Estimates for ideal, clean interfaces

Calculations on Fm-3m GdSb(100) grown on Pnnm PtGe₂(110) with ML-predicted r²SCAN+rVV10 yield a work of separation of 1.41 J/m². Calculations on P6₃/mmc Tm(10-11) grown on P6/mmm YCu₅(10-10) with ML-predicted r²SCAN+rVV10 yield a work of separation of 2.98 J/m². With ML-predicted r²SCAN+rVV10, we obtain for Fm-3m Na₂S(111) grown on Pnnm InS(010) a work of separation of 0.39 J/m². Calculations on P4/mmm NbRu(110) grown on Im-3m V(110) with ML-predicted r²SCAN+rVV10 yield a work of separation of 5.53 J/m². Calculations on P6₃/mmc Ta₄AlC₃(0001) grown on Fm-3m InTe(100) with ML-predicted r²SCAN+rVV10 yield a work of separation of 2.34 J/m². Calculations on Pmmn TaNi₃(100) grown on P-31m Ta₂N(0001) with ML-predicted r²SCAN+rVV10 yield a work of separation of 5.4 J/m². Calculations on P6₃/m Ba₄Ta₂O₉(10-12) grown on Fm-3m CaTe(100) with ML-predicted r²SCAN+rVV10 yield a work of separation of 0.69 J/m². Calculations on Cmcm ScGe(010) grown on R-3m YOF(0001) with ML-predicted r²SCAN+rVV10 (remark: this method failed a lab check: work of separation) yield a work of separation of 0.64 J/m². With ML-predicted r²SCAN+rVV10, we obtain for I4₁/a SrMoO₄(001) grown on R-3m CuRhO₂(01-12) a work of separation of 0.86 J/m². With ML-predicted r²SCAN+rVV10, we obtain for P2₁/m TaSe₃(001) grown on Immm Na₂PtO₂(011) (remark: this method failed a lab check: work of separation) a work of separation of 0.62 J/m². With ML-predicted r²SCAN+rVV10, we obtain for Pm-3m ErMg(111) grown on Im-3m W(110) a work of separation of 3.25 J/m². With ML-predicted r²SCAN+rVV10, we obtain for Fd-3m TiW(110) [bcc (110)] grown on I4/m Hf₅Te₄(110) a work of separation of 2.25 J/m².